Estimated by a model fitted to DFT

{"formula": "ZnSe(110)/RhF3(10-14)", "xc": "ML-estimated r2SCAN+rVV10", "work of separation W_sep [J m-2]": 1.5}
{"formula": "NiAl(110)/Nd(0001)", "xc": "ML-estimated r2SCAN+rVV10", "work of separation W_sep [J m-2]": 2.7}
{"formula": "PrMg(111)/ZrC(100)", "xc": "ML-estimated r2SCAN+rVV10", "work of separation W_sep [J m-2]": 2}
{"formula": "NiAl(111)/Cu2O(111)", "xc": "ML-estimated r2SCAN+rVV10", "remark": "this method failed a lab check: work of separation", "work of separation W_sep [J m-2]": 2.8}
{"formula": "Fm-3m Cu(111) on C2/c YNbO4(010)", "xc": "ML-estimated r2SCAN+rVV10", "remark": "this method failed a lab check: work of separation", "work of separation W_sep [J m-2]": 0.6}
{"formula": "Ta3S2(010)/WSi2(001)", "xc": "ML-estimated r2SCAN+rVV10", "work of separation W_sep [J m-2]": 0.9}
{"formula": "TiO2(100) [P42/mnm]/CdTe(100)", "xc": "ML-estimated r2SCAN+rVV10", "work of separation W_sep [J m-2]": 0.4}
{"formula": "P-4m2 AlInAs2(001) [zincblende (100)] on Fm-3m MgO(100)", "xc": "ML-estimated r2SCAN+rVV10", "work of separation W_sep [J m-2]": 0.7}
{"formula": "TiIr3(111)/rhombohedral LaAlO3(10-11)", "xc": "ML-estimated r2SCAN+rVV10", "remark": "this method failed a lab check: work of separation", "work of separation W_sep [J m-2]": 1.6}
{"formula": "Im-3m Cs(100) on Fm-3m NbN(100)", "xc": "ML-estimated r2SCAN+rVV10", "work of separation W_sep [J m-2]": 0.6}
{"formula": "TaO2(101)/Co2Si(001)", "xc": "ML-estimated r2SCAN+rVV10", "work of separation W_sep [J m-2]": 2.9}
{"formula": "NdMg2(111)/CsAu(110)", "xc": "ML-estimated r2SCAN+rVV10", "remark": "this method failed a lab check: work of separation", "work of separation W_sep [J m-2]": 1}